Estimates from a network trained on simulations for materials that may not exist (not simulated directly).

Ba4Nb2O9 [P321], temperature: 300 by ML-DFT (r2SCAN) -> isotropic average of the lattice thermal conductivity tensor at 300 K without isotopic disorder (phonon Boltzmann equation, r2SCAN meta-GGA) 1.22 W m⁻¹ K⁻¹
MnHCO3 [P21/c], absolute temperature 300 K by ML-r2SCAN+U -> lattice contribution to thermal conductivity in the isotopically pure limit 3.5 W m⁻¹ K⁻¹
Mg3SnTe4 [P2/c], absolute temperature 300 K by ML-r2SCAN+rVV10 -> lattice contribution to thermal conductivity in the isotopically pure limit 1.47 W m⁻¹ K⁻¹
Cu2MgO3 [Pmmn], at 300 K by ML-DFT (r2SCAN) -> lattice contribution to thermal conductivity in the isotopically pure limit 17.3 W m⁻¹ K⁻¹